Surrogate-model predictions

P63/mmc Zr3Al3C5(0001) on I4/mmm Bi2O2Se(101); estimated r2SCAN+rVV10 (remark: this method failed a lab check: work of separation); work of separation W_sep: 2.04 J/m2
Pbca PdSe2(001) on Fm-3m Li2S(110); estimated r2SCAN+rVV10; work of separation W_sep: 0.35 J/m2